Estimates, from a fitted model

ML-estimated band gap [eV]
NbAsSe₁.₈S₀.₂O₈ is 3.56
MoGeS3 is 1.34
CsNa3O2 [Ibam] is 3.12
V0.75AgNb1.25PS10 is 1.44
Cd3Ag6Sn3Hg4Se16 is 0.87
Cu2ZnSb0.4Si0.6Se4 is 1.51
F₅Ge₂O is 5.85
Ho3BiSe6 is 0.89